ML estimates for real and hypothetical materials (not first-principles results)

1. barium plutonium aluminum oxide Ba4Pu3Al3O8 (F222), (010) facet: ML-r2SCAN work function 2.2 eV
2. TaRhCu (I4/mmm): ML-r2SCAN mean linear thermal expansion at 300 K 8 ppm/K
3. V2WNi9 intermetallic (P6_3/mcm), (10-11) facet: an ML model of the study of adsorption in HSE06 (starting from r2SCAN+rVV10's structures) adsorption energy of CO by HSE06 -2.1 eV
4. monolayer MoSSe (S side down) on Cd(10-10): ML-r2SCAN+rVV10 unrelaxed work of separation 0.5 J/m²
5. Ga24Ge5O48Ti (P2/m), (101) facet: ML-r2SCAN ionization potential 8.1 eV
6. Ge(100) with a TiZn2 overlayer: ML-r2SCAN with HSE06 band edges (remark: this method failed a lab check) electron barrier 0.5 eV
7. lanthanum iridium oxide La2IrO6 (C2/m): ML-HSE06 electronic permittivity 5.8
8. Na7SrAl8O15N (P1): ML-HSE06 estimated band gap 3.9 eV
9. amorphous Ge9Se66Ga25: ML-r2SCAN with HSE06's shift (remark: a learned potential made the glass; this method failed a lab check) estimated Tauc gap 1.5 eV
10. Al8CN6O (Pmn2_1): ML-HSE06 electronic permittivity 4.2
11. amorphous aluminum hafnium silicon oxide (Hf/(Al+Hf+Si) = 0.42, Si/(Al+Hf+Si) = 0.05): ML-r2SCAN+rVV10 (remark: a learned potential made the glass) Young's modulus 150 GPa
12. Ge11N15 (C2/m), (010) facet: ML-r2SCAN work function 5.5 eV